Neural-network predictions for known or invented materials:

[ML-r2SCAN+rVV10] (SF3)(LaF4) [R3m], (0001) slab: surface formation energy = 0.23 J/m²
[ML-r2SCAN+rVV10 with HSE06 band edges] Fm-3m ZrC(100) on Pm-3m KCl(100) (remark: this method failed a lab check): Schottky barrier height for electrons = 2.61 eV
[ML-hybrid DFT (HSE06)] BaRhO4 [P21/c], (001) slab, from the bulk band edges: E_vac − E_VBM = 6.18 eV
[an ML model of a dielectric-dependent hybrid + spin-orbit coupling] β-Al0.25In0.25Ga1.5O3/β-AlGaO3 heterojunction, strained to β-Al1.5Ga0.5O3 (−201) (remark: this method failed a lab check): hole barrier from β-Al0.25In0.25Ga1.5O3 into β-AlGaO3 = 0.40 eV
[ML-r2SCAN+rVV10 with HSE06 band edges] YNi2(111) contact on hexagonal CdS(10-10) (remark: this method failed a lab check): Schottky barrier height for electrons = -0.02 eV
[ML-DFT (r2SCAN)] SrZnAsF [P4/nmm], (100) surface, from the bulk band edges: E_vac − E_VBM = 3.66 eV
[ML-DFT (r2SCAN)] Si0.88Sr0.12O1.88 glass (remark: a learned potential made the glass): εs = 5.09
[ML-DD-RSH-CAM with spin-orbit coupling] KCu3Se2 [C2/m]: estimated band gap = 1.63 eV
[ML-r2SCAN+rVV10] Sr3GeSe3S [R3m], (01-12) slab, from the bulk band edges: E_vac − E_VBM = 4.13 eV
[ML-DFT (r2SCAN)] TiN on a BP(110) substrate: interfacial energy = 2.39 J/m²
[ML-HSE06 + spin-orbit coupling] InxAl1−xAs (x = 0.625)/AlAs1−xSbx (x = 0.375) heterojunction, strained to GaSb (001) (remark: this method failed a lab check): electron barrier from In0.625Al0.375As into AlAs0.625Sb0.375 = 0.51 eV
[ML-DFT (r2SCAN)] FeGa2Al [P42/mnm]: bulk modulus B = 117 GPa
[ML-r2SCAN+rVV10] bilayer C2SeS (remark: this method failed a lab check): work of adhesion (Wad) = 0.222 J/m²
[ML-r2SCAN+rVV10] Bi17S57Sb26 glass (remark: a learned potential made the glass): formation energy per atom = -0.20 eV atom⁻¹
[ML-DFT (r2SCAN)] La0.74Mg0.18Ta0.08O1.49 glass (remark: a learned potential made the glass): formation energy per atom = -3.28 eV atom⁻¹
[ML-r2SCAN+rVV10] amorphous Ge52S34Se14 (remark: a learned potential made the glass): formation energy per atom = -0.12 eV atom⁻¹